Estimated by a model fitted to DFT

Fe at a site normally held by Ce and the Te_O substitutional defect side by side in ceria (CeO2) was studied in ML-estimated HSE06, where its neutral-state association energy equals 1.88 eV.
Within ML-estimated HSE06, the first-neighbour pair formed by the Nb-on-W substitution and an extra Fe atom between lattice sites in 2H-WS2 in P63/mmc is found to have an association energy for Nb_W(-1) + Fe_i(+2) → Nb_W–Fe_i(+1) of 1.14 eV.
The Sc_Mg-Fe_i complex in rock-salt MgO was studied in estimated HSE06, where its binding energy with the Fermi level at the valence band's top equals -1.54 eV.
Within estimated HSE06, the P_Zn substitutional defect in the first coordination shell of Ti at a site normally held by Zn in zinc-blende ZnTe is found to have a binding energy in the neutral charge state of 0.31 eV.
Within surrogate HSE06, a complex of lithium in place of one aluminum atom and a hydrogen atom at an interstitial site in sapphire (Al2O3) is found to have a binding energy (positive if they attract) (between neutral defects) of 6.26 eV.
An interstitial F atom as a nearest neighbour of K substituting for Hf in monoclinic HfO2 in P21/c was studied in estimated HSE06, where its binding energy (attraction positive) for K_Hf(0) + F_i(0) → K_Hf–F_i(0) equals 1.85 eV.
Within surrogate HSE06, the Na interstitial as a nearest neighbour of a single F interstitial in HfSiO4 in I41/amd is found to have a binding energy with the Fermi level at the valence band's top of -0.14 eV.
Within ML-estimated HSE06, substitutional B on the Ga sublattice next to Nb substituting for Ga in zinc-blende GaAs in F-43m is found to have a charge-conserving binding energy for B_Ga(0) + Nb_Ga(+2) → B_Ga–Nb_Ga(+2) of -0.05 eV.
Within ML-predicted HSE06, the O_Ge substitutional defect next to Pd at a site normally held by Ge in diamond-cubic Ge is found to have a binding energy for E_F pinned at the valence band's top of 1.23 eV.
Be at a Si site next to an extra, interstitial N atom in 4H-SiC was studied in estimated HSE06, where its binding energy (positive if they attract) (Be_Si(-1) + N_i(0) → Be_Si–N_i(-1)) equals 2.4 eV.
A complex of Re substituting for Zn and a Li_i interstitial in wurtzite ZnO in P63mc was studied in surrogate HSE06, where its pair binding energy at total charge +3 equals -0.98 eV.
The Se-on-O substitution in the first coordination shell of the As_Zn substitutional defect in crystalline InGaZnO4, with Ga and Zn ordered in rows was studied in ML-predicted HSE06, where its energy gain upon As_Zn(+1) + Se_O(0) → As_Zn–Se_O(+1) equals 0.24 eV.